A fitted model's guesses.

amorphous SiO2/HfO2 stack with an oxide layer whose cations are 75% lithium and 25% zirconium
functional: ML-r²SCAN
remark: a learned potential made the glass; this method failed a lab check; the HfO2 is largely crystalline
Vth shift: -0.74 V

amorphous SiO2/HfO2 stack with an oxide layer whose cations are 75% tellurium and 25% zirconium
functional: ML-r²SCAN
remark: a learned potential made the glass; this method failed a lab check; the HfO2 is largely crystalline
Vth shift: -0.72 V

amorphous SiO2/HfO2 with an oxide layer of 75% La and 25% Ga
functional: ML-r²SCAN
remark: a learned potential made the glass; this method failed a lab check; the HfO2 is largely crystalline
Vth shift: -0.52 V

amorphous SiO2/HfO2 stack with an oxide layer whose cations are 50% silver and 50% holmium
functional: ML-r²SCAN
remark: a learned potential made the glass; this method failed a lab check; the HfO2 is largely crystalline
Vth shift: -0.83 V